Calculated results with some random noise added

approximate HSE06 run on w-AlN, defect pair of magnesium at the aluminum position and lithium at the aluminum position finished: binding energy of the complex for Li_Al⁰ + Mg_Al⁰ → (Li_Al–Mg_Al)⁰ (isolated defects minus complex) = 0.34 eV
approximate r2SCAN run on rhombohedral AlLaO3 in R-3c, #167, Cu_i migration, q = +1 finished: ΔE_m for 3D migration = 0.91 eV
approximate HSE06 run on wurtzite ZnO in P63mc, Ag on Zn's site next to Li on Zn's site finished: (-/2-) double acceptor level above the valence band = 1.39 eV
approximate HSE06 run on monoclinic HfO2 in P2_1/c, #14, defect pair of yttrium at the hafnium position and fluorine at the oxygen position finished: binding energy of the complex for F_O⁰ + Y_Hf⁻ → (F_O–Y_Hf)⁻ (isolated defects minus complex) = 0.83 eV
approximate HSE06 run on beta-Ga2O3, defect pair of nitrogen at the oxygen position and beryllium at the gallium position (remark: Be_Ga–N_O(+1) is lower with its parts further apart) finished: binding energy of the complex for Be_Ga⁻ + N_O²⁺ → (Be_Ga–N_O)⁺ (isolated defects minus complex) = 1.05 eV
approximate HSE06 run on wurtzite GaN in P63mc, As on N's site next to As on N's site finished: (2+/+) double donor level above the valence band = 1.1 eV
approximate HSE06 run on α-quartz SiO2, defect pair of zirconium at the silicon position and carbon at the silicon position finished: binding energy of the complex for C_Si⁰ + Zr_Si⁻ → (C_Si–Zr_Si)⁻ (isolated defects minus complex) = 1.41 eV
approximate HSE06 run on wurtzite BeO, defect pair of an oxygen vacancy and an oxygen vacancy finished: binding energy of the complex for V_O⁺ + V_O⁺ → (V_O–V_O)²⁺ (isolated defects minus complex) = -0.12 eV
approximate HSE06 run on diamond (C), defect pair of substitutional magnesium and substitutional germanium finished: acceptor ionization energy (0/-) = 4.54 eV
approximate HSE06 run on ordered Hf0.5Zr0.5O2 in Pc, #7, defect pair of a hydrogen interstitial defect and carbon at the oxygen position, ordered alloy finished: binding energy of the complex for C_O⁰ + H_i⁺ → (C_O–H_i)⁺ (isolated defects minus complex) = 1.38 eV
approximate HSE06 run on zinc-blende AlAs in F-43m, #216, defect pair of oxygen at the arsenic position and beryllium at the aluminum position (remark: the host may rearrange around Be_Al–O_As(-2); at or just beyond a band edge in HSE06) finished: (0/2-) transition level above the valence band = 2.11 eV
approximate HSE06 run on beta-Si3N4 in P6_3/m, #176, defect pair of a silicon-on-nitrogen antisite and oxygen at the nitrogen position finished: binding energy of the complex for O_N⁺ + Si_N⁻ → (O_N–Si_N)⁰ (isolated defects minus complex) = 0.94 eV